ML estimates for materials that may not exist (not simulated directly):

| Crystal | Method | Interface energy per unit area [J/m²] |
|---|---|---|
| film of Ti$_{3}$Sb on AlN(10-10) | ML-DFT-r2SCAN | 1.6 |
| film of VAu$_{2}$ on c-BN(001) | ML-DFT-r2SCAN | 3.8 |
| film of Ir$_{2}$P on CdSe(000-1) | ML-DFT-r2SCAN | 1.0 |
| film of VZn$_{3}$ on Si(111), with segregated Ga | ML-DFT-r2SCAN | 0.8 |
| film of ScNi on Si(110), with segregated Er | ML-DFT-r2SCAN | -0.7 |
| film of Ti$_{2}$AlC on F-terminated diamond(001) | ML-DFT-r2SCAN | -3.2 |
| film of Cu$_{2}$Sb on 3C-SiC(110) | ML-DFT-r2SCAN | 2.1 |
| MgY on Si(110), with segregated Li | ML-DFT-r2SCAN | -0.7 |
| LaSi on SiGe(001) | ML-DFT-r2SCAN | 0.4 |
| film of Dy on β-Ga$_{2}$O$_{3}$(-201) | ML-DFT-r2SCAN | -7.0 |
| film of Ru$_{2}$P on Si(001) | ML-DFT-r2SCAN | 0.2 |
| film of CuS on SiGe(001) | ML-DFT-r2SCAN | 0.2 |
| film of NbS on Ge(111) | ML-DFT-r2SCAN | 0.3 |
| film of HfN on InAlAs$_{2}$(001) | ML-DFT-r2SCAN | 1.0 |
| film of ZrRu on Cd$_{2}$SeTe(110) | ML-DFT-r2SCAN | 0.5 |
| film of Ta$_{3}$B$_{4}$ on CdSe(0001) | ML-DFT-r2SCAN | 1.4 |